Estimated by a model fitted to DFT

Task: estimate the estimated r2SCAN+rVV10 result for Cu(111) grown on Pr2O2S(0001) (remark: this method failed a lab check: work of separation).
Answer: interfacial work of separation 1.1 J/m^2

Q: What does estimated r2SCAN+rVV10 give for NdCd(111) grown on PbTe(111) (remark: this method failed a lab check: work of separation)?
A: The interfacial work of separation is 1.7 J/m^2.

Q: What does estimated r2SCAN+rVV10 give for the interface between Ga(010) and Pd2Si(0001) (Fe2P structure) (remark: this method has passed no lab check, and failed one on pairs that react)?
A: The interfacial work of separation is 2.5 J/m^2.

Task: estimate the estimated r2SCAN+rVV10 result for Rh(100) grown on OsP2(101) (remark: this method failed a lab check: work of separation).
Answer: interfacial work of separation 4.1 J/m^2

Q: What does estimated r2SCAN+rVV10 give for TiAl3(101) grown on LaRh2(111)?
A: The interfacial work of separation is 3.3 J/m^2.

Task: estimate the estimated r2SCAN+rVV10 result for LaPt2(100) grown on Pt2Si3(10-10).
Answer: interfacial work of separation 2.7 J/m^2

Task: estimate the estimated r2SCAN+rVV10 result for rhombohedral CuAlO2(01-12) grown on Ba2CaWO6(110).
Answer: interfacial work of separation 1.7 J/m^2

Q: What does estimated r2SCAN+rVV10 give for PdCoO2(0001) grown on Al(110)?
A: The interfacial work of separation is 4.9 J/m^2.

Q: What does estimated r2SCAN+rVV10 give for Ru2Si(001) grown on Ba2CaWO6(101) (remark: this method failed a lab check: work of separation)?
A: The interfacial work of separation is 1.3 J/m^2.

Q: What does estimated r2SCAN+rVV10 give for GeSe(100) grown on RbN3(112)?
A: The interfacial work of separation is 0.3 J/m^2.

Q: What does estimated r2SCAN+rVV10 give for Fe(110) grown on orthorhombic SrZrO3(001) (remark: this method failed a lab check: work of separation)?
A: The interfacial work of separation is 1.7 J/m^2.

Task: estimate the estimated r2SCAN+rVV10 result for WP2(010) grown on Nb3S4(10-10).
Answer: interfacial work of separation 1.6 J/m^2

Q: What does estimated r2SCAN+rVV10 give for hexagonal C(0001) grown on CaMoO4(001) (remark: this method failed a lab check: work of separation)?
A: The interfacial work of separation is 0.3 J/m^2.

Task: estimate the estimated r2SCAN+rVV10 result for Mo(100) grown on Ti3Se4(10-10).
Answer: interfacial work of separation 2.4 J/m^2

Task: estimate the estimated r2SCAN+rVV10 result for PdCu3(100) grown on NiSi2(110).
Answer: interfacial work of separation 3.2 J/m^2

Q: What does estimated r2SCAN+rVV10 give for Sn(101) grown on CuTe(001)?
A: The interfacial work of separation is 0.4 J/m^2.

Task: estimate the estimated r2SCAN+rVV10 result for CuInSe2(103) grown on OsAs2(010).
Answer: interfacial work of separation 1.1 J/m^2

Task: estimate the estimated r2SCAN+rVV10 result for the interface between W(110) and MgWO4(−111) (wolframite structure) (remark: this method failed a lab check: a work of adhesion's change between two substrates).
Answer: interfacial work of separation 1.9 J/m^2

Q: What does estimated r2SCAN+rVV10 give for MoP(10-10) grown on TaNi2(112)?
A: The interfacial work of separation is 4.2 J/m^2.

Q: What does estimated r2SCAN+rVV10 give for Cmcm Pd3Te2(010) on Pa-3 PdAs2(110)?
A: The interfacial work of separation is 1.6 J/m^2.

Q: What does estimated r2SCAN+rVV10 give for CoSi2(111) grown on Al2TiO5(010) (remark: this method failed a lab check: work of separation)?
A: The interfacial work of separation is 1.2 J/m^2.

Task: estimate the estimated r2SCAN+rVV10 result for AuBr(001) grown on TaRuSb(110).
Answer: interfacial work of separation 1.5 J/m^2

Q: What does estimated r2SCAN+rVV10 give for the interface between In(101) and TiAl-ended Ti3AlN(001) (antiperovskite structure) (remark: this method has passed no lab check, and failed one on pairs that react)?
A: The interfacial work of separation is 2 J/m^2.

Task: estimate the estimated r2SCAN+rVV10 result for BaNiO3(10-10) grown on GaPO4(10-10).
Answer: interfacial work of separation 0.5 J/m^2

Task: estimate the estimated r2SCAN+rVV10 result for MoSi2(001) grown on PdSe(001) (remark: this method failed a lab check: work of separation).
Answer: interfacial work of separation 2.3 J/m^2

Q: What does estimated r2SCAN+rVV10 give for YB6(110) grown on ZrRh3(110)?
A: The interfacial work of separation is 6.2 J/m^2.

Q: What does estimated r2SCAN+rVV10 give for Ta2GaC(0001) grown on CuMnAs(100)?
A: The interfacial work of separation is 3.7 J/m^2.

Q: What does estimated r2SCAN+rVV10 give for CoSi(100) grown on TaRuSb(100) (remark: this method failed a lab check: work of separation)?
A: The interfacial work of separation is 3 J/m^2.